Estimates for ideal, clean interfaces

estimated r²SCAN+rVV10 predicts that SnWO₄(010) on a SrCN₂(011̄2) substrate has a work of separation of 0.28 J/m².